Surrogate-model predictions

Compound & Space group & Case & Method & Result \\
\hline
SiO2 & P3221 & P_O–V_O complex [+1], α-quartz & ML-predicted r2SCAN & migration barrier 3.94 eV \\
Cu2O & - & Zr in interstitial configuration in charge state +2, cuprite & surrogate r2SCAN & diffusion barrier 0.66 eV \\
La2O3 & - & vacancy-assisted Se on O sites (with V_O) in charge state 0, hexagonal & surrogate r2SCAN & migration enthalpy 2.9 eV \\
CdTe & - & substitutional Ca on the Cd sublattice diffusing with a Cd vacancy in charge state -2, zinc-blende & ML-estimated HSE06 & activation energy for migration 1.53 eV \\
monoclinic HfO2 & - & mobile interstitial Re, q = +2 & estimated r2SCAN & energy barrier for diffusion (excluding formation) 3.34 eV \\
CaF2 & - & S_int in the +2 charge state, fluorite-type & ML-predicted r2SCAN & activation energy for migration 1.2 eV \\
HfSiO4 & I41/amd & Br_O + V_O complex with charge +1, zircon-type & ML-predicted r2SCAN & migration energy 4.28 eV \\
GaN & P63mc & Ta migration by the interstitial mechanism, wurtzite, charge +5 & estimated r2SCAN & diffusion barrier 1.88 eV \\
LaAlO3 & R-3c & Cl_int carrying total charge +3, rhombohedral & ML-predicted r2SCAN & migration barrier 1.78 eV \\
BAs & F-43m & migration of interstitial ruthenium, zinc-blende, charge +1 & surrogate r2SCAN & kinetic barrier to long-range diffusion 1.92 eV \\
SnO2 & P42/mnm & -2 state of interstitially diffusing C, rutile & ML-predicted r2SCAN & energy barrier for diffusion (excluding formation) 1.47 eV \\
SiC & F-43m & mobile interstitial Ni in the +2 charge state, 3C & ML-predicted HSE06 & kinetic barrier to long-range diffusion 2.82 eV \\
AlAs & F-43m & diffusing F interstitials with charge +1, zinc-blende & ML-r2SCAN & migration enthalpy 1.41 eV \\
fcc Ag & - & Ag-site Sb with an adjacent Ag vacancy & estimated r2SCAN & activation energy for migration 0.56 eV \\
SrTiO3 & - & F interstitial carrying total charge +1, tetragonal & estimated HSE06 & long-range migration barrier 2.12 eV \\
Sc2O3 & - & W_int^0, bixbyite & estimated r2SCAN & kinetic barrier to long-range diffusion 2.11 eV \\